According to ML-r2SCAN with HSE06 band edges, Mg₂Y deposited on AlGaSb₂(110) (remark: this method failed a lab check) has an n-SBH of 0.28 eV. At the ML-r²SCAN level, the Sr₂GeN₃ (010) surface (space group Cmce) shows a work function of 2.51 eV. At the ML-RPBE level, the ScPt₉Al₂ (100) surface (space group P4/mmm) shows an E_ads(S) from RPBE of -1.72 eV. According to ML-r²SCAN, WSi₂ deposited on β-Ga₂O₃(100) has an areal energy density of the interface of 1.35 J m-2. At the ML-r2SCAN with HSE06 band edges level, YRh₅ deposited on H-terminated diamond(001) (remark: this method failed a lab check) shows an n-SBH of 3.75 eV. At the ML-r2SCAN with HSE06's shift level, amorphous Si50Ca43Ti7 oxide (remark: a learned potential made the glass; this method failed a lab check) shows a predicted Tauc band gap of 4.69 eV. At the ML-r²SCAN level, Y₂CuGe (space group P2₁/m) shows a predicted band gap of 0.00 eV. According to ML-r2SCAN+rVV10, cubic Sc₄C₃(110) covered by rhombohedral Ge₄As₂Te₇(0001) (remark: this method failed a lab check) has an interface separation energy of 1.64 J m-2. According to an ML model of a dielectric-dependent hybrid + SOC, the PbSnO₃–BaZrO₃ heterointerface, pseudomorphic on Ba₀.₅Sr₀.₅HfO₃(001) (remark: this method failed a lab check) has a barrier height for holes going from PbSnO₃ to BaZrO₃ of 0.73 eV. According to ML-r2SCAN with HSE06 band edges, an Al substitutional on Ti in In₂TiO₅ (space group Pnma) (remark: further charges may be stable) has an acceptor level (0/1−) above Ev of 1.24 eV. At the ML-r2SCAN+rVV10 level, Ba₂AgSb (space group Fm3̄m) shows a hole mass of 0.196 m0. According to ML-r²SCAN, Cs₃Gd(ScO₃)₂ (space group Pnnm) has a predicted band gap of 3.27 eV.